These calculated values have been blurred a little, so none is exact

1. GaN (gallium nitride), N_i-Ge_Ga pair: approximate DFT-HSE06 binding energy (positive if they attract) (Ge_Ga(+1) + N_i(0) → Ge_Ga–N_i(+1)) 0.06 eV
2. baddeleyite-type hafnium oxide, V_Hf: approximate DFT-HSE06 (remark: v_Hf(+1) can rearrange into a lower defect; the host may rearrange around v_Hf(+1); a lower state of v_Hf(+1) may be missing; the host may rearrange around v_Hf(0)) transition level above valence band (+1/0) 0.29 eV
3. 4H-silicon carbide [P63mc], N_i-N_i pair: approximate DFT-HSE06 transition level above valence band (0/-2) 2.74 eV
4. h-BN [P63/mmc], Al on B's site next to a vacancy of N: approximate DFT-HSE06 (remark: Al_B–v_N(-1) has rearranged away from the named sites) transition level above valence band (0/-1) 4.38 eV
5. m-zirconia, Nb_Zr-Ca_Zr pair: approximate DFT-HSE06 transition level above valence band (-2/-3) 4.37 eV
6. HfZrO4 (HZO) [Pc], V_Zr-Ta_Hf pair, an ordered alloy: approximate DFT-HSE06 (remark: some electrons of Ta_Hf–v_Zr(-7) may be the host's own; Ta_Hf–v_Zr(-7) may not be converged; Ta_Hf–v_Zr can rearrange into a lower defect) transition level above valence band (-4/-7) 5.09 eV